{"compound": "BL LuOI", "method": "ML-r²SCAN+rVV10", "remark": "this method failed a lab check", "ideal work of separation [J/m^2]": 0.265}
{"compound": "BL Zr5P2Te4", "method": "ML-r²SCAN+rVV10", "remark": "this method failed a lab check", "ideal work of separation [J/m^2]": 0.381}
{"compound": "BL CdCl2O6", "method": "ML-r²SCAN+rVV10", "remark": "this method failed a lab check", "ideal work of separation [J/m^2]": 0.341}
{"compound": "BL Ta3IrS8", "method": "ML-r²SCAN+rVV10", "remark": "this method failed a lab check", "ideal work of separation [J/m^2]": 0.343}
{"compound": "BL InLiCl4", "method": "ML-r²SCAN+rVV10", "remark": "this method failed a lab check", "ideal work of separation [J/m^2]": 0.189}
{"compound": "bilayer GaTe", "method": "ML-r²SCAN+rVV10", "remark": "this method failed a lab check", "ideal work of separation [J/m^2]": 0.232}
{"compound": "BL TiSe2", "method": "ML-r²SCAN+rVV10", "remark": "this method failed a lab check", "ideal work of separation [J/m^2]": 0.329}
{"compound": "BL HgCdAsCl", "method": "ML-r²SCAN+rVV10", "remark": "this method failed a lab check", "ideal work of separation [J/m^2]": 0.368}
{"compound": "BL InTeI", "method": "ML-r²SCAN+rVV10", "remark": "this method failed a lab check", "ideal work of separation [J/m^2]": 0.197}
{"compound": "BL Ti2PtS6", "method": "ML-r²SCAN+rVV10", "remark": "this method failed a lab check", "ideal work of separation [J/m^2]": 0.318}
{"compound": "BL YLiP2S6", "method": "ML-r²SCAN+rVV10", "remark": "this method failed a lab check", "ideal work of separation [J/m^2]": 0.215}
{"compound": "BL GeCr2Se2S2", "method": "ML-r²SCAN+rVV10", "remark": "this method failed a lab check", "ideal work of separation [J/m^2]": 0.356}
{"compound": "BL CrOBr", "method": "ML-r²SCAN+rVV10", "remark": "this method failed a lab check", "ideal work of separation [J/m^2]": 0.251}
{"compound": "BL MoMnSeO6", "method": "ML-r²SCAN+rVV10", "remark": "this method failed a lab check", "ideal work of separation [J/m^2]": 0.473}
{"compound": "BL NbTaI2", "method": "ML-r²SCAN+rVV10", "remark": "this method failed a lab check", "ideal work of separation [J/m^2]": 0.304}
{"compound": "BL P2TiS2", "method": "ML-r²SCAN+rVV10", "remark": "this method failed a lab check", "ideal work of separation [J/m^2]": 0.332}
{"compound": "bilayer TiGeTe", "method": "ML-r²SCAN+rVV10", "remark": "this method failed a lab check", "ideal work of separation [J/m^2]": 0.462}
{"compound": "BL CoPS3", "method": "ML-r²SCAN+rVV10", "remark": "this method failed a lab check", "ideal work of separation [J/m^2]": 0.294}
{"compound": "BL Hf5As2Te4", "method": "ML-r²SCAN+rVV10", "remark": "this method failed a lab check", "ideal work of separation [J/m^2]": 0.381}
{"compound": "BL Na2Hf(OH)6", "method": "ML-r²SCAN+rVV10", "remark": "this method failed a lab check", "ideal work of separation [J/m^2]": 0.456}
{"compound": "BL SiO2", "method": "ML-r²SCAN+rVV10", "remark": "this method failed a lab check", "ideal work of separation [J/m^2]": 0.246}
{"compound": "bilayer InBi2Te4", "method": "ML-r²SCAN+rVV10", "remark": "this method failed a lab check", "ideal work of separation [J/m^2]": 0.331}
{"compound": "bilayer Pd5AlI2", "method": "ML-r²SCAN+rVV10", "remark": "this method failed a lab check", "ideal work of separation [J/m^2]": 0.385}
{"compound": "bilayer Fe2Te5", "method": "ML-r²SCAN+rVV10", "remark": "this method failed a lab check", "ideal work of separation [J/m^2]": 0.424}
{"compound": "BL BiHF", "method": "ML-r²SCAN+rVV10", "remark": "this method failed a lab check", "ideal work of separation [J/m^2]": 0.412}
{"compound": "BL TaTcTe4", "method": "ML-r²SCAN+rVV10", "remark": "this method failed a lab check", "ideal work of separation [J/m^2]": 0.346}
{"compound": "BL HfNI", "method": "ML-r²SCAN+rVV10", "remark": "this method failed a lab check", "ideal work of separation [J/m^2]": 0.277}
{"compound": "BL InOCl", "method": "ML-r²SCAN+rVV10", "remark": "this method failed a lab check", "ideal work of separation [J/m^2]": 0.211}
{"compound": "BL HfTe2", "method": "ML-r²SCAN+rVV10", "remark": "this method failed a lab check", "ideal work of separation [J/m^2]": 0.310}
{"compound": "BL AlGeS", "method": "ML-r²SCAN+rVV10", "remark": "this method failed a lab check", "ideal work of separation [J/m^2]": 0.249}
{"compound": "BL ScCl3", "method": "ML-r²SCAN+rVV10", "remark": "this method failed a lab check", "ideal work of separation [J/m^2]": 0.162}
{"compound": "bilayer RbF(H2O)2", "method": "ML-r²SCAN+rVV10", "remark": "this method failed a lab check", "ideal work of separation [J/m^2]": 0.551}